Estimated by a model fitted to DFT

Q: What does estimated r2SCAN+rVV10 give for a film of F-43m BN(100) on P4/nmm NdOCl(001)?
A: The work of separation is 0.42 J/m².

Q: What does estimated r2SCAN+rVV10 give for a film of I4/mmm Ca4P2O(001) on Cmcm CaSO4(010)?
A: The work of separation is 0.4 J/m².

Q: What does estimated r2SCAN+rVV10 give for Fm-3m Yb(110) on Pnnm FeAs2(010) (remark: this method failed a lab check: work of separation)?
A: The work of separation is 2.35 J/m².

Q: What does estimated r2SCAN+rVV10 give for a film of I4/mmm HfH2(101) on Cmcm Hf3AlN(021)?
A: The work of separation is 3.18 J/m².

Task: estimate the estimated r2SCAN+rVV10 result for P63/mmc Ta3AlC2(0001) on P63/mmc ZrNi3(10-10).
Answer: work of separation 5.25 J/m²

Task: estimate the estimated r2SCAN+rVV10 result for a film of Pm-3n Nb3Au(100) on I-42m Cu2WS4(001) (remark: this method failed a lab check: work of separation).
Answer: work of separation 2.09 J/m²

Task: estimate the estimated r2SCAN+rVV10 result for a film of Pnma Nb2C(100) on Fm-3m HoN(100) (remark: this method failed a lab check: work of separation).
Answer: work of separation 2.66 J/m²

Task: estimate the estimated r2SCAN+rVV10 result for a film of P63/mmc MnAs(10-10) on I4/mcm TiSb2(112).
Answer: work of separation 1.58 J/m²